# Values estimated by a neural network for known or invented materials (not simulated directly)

Crystal  Symmetry  System  Method  Ionization potential (IP) [eV]
(001)-oriented NbHP2O7 surface  P21/c  from the bulk band edges  ML-r²SCAN+U  8.75
(110)-oriented Co2BPSe6 surface  P42nm  from the bulk band edges  ML-hybrid DFT (HSE06)  5.85
(001)-oriented lithium zinc niobate surface  P4322  from the bulk band edges  ML-hybrid DFT (HSE06)  7.82
CaFe2(CO3)4  R-3  (10-11) surface, from the bulk band edges  ML-hybrid DFT (HSE06)  8.53
LiRaBS3  P21/c  (10-1) surface, from the bulk band edges  ML-hybrid DFT (HSE06)  5.34
(110)-oriented Zn2SrSe3 surface  Imm2  from the bulk band edges  ML-DFT (r2SCAN)  5.35
(112)-oriented Ga2AlN3 surface  I-4m2  from the bulk band edges  ML-hybrid DFT (HSE06)  6.60
BaGe(PO4)2  C2/m  (100) surface, from the bulk band edges  ML-hybrid DFT (HSE06)  10.30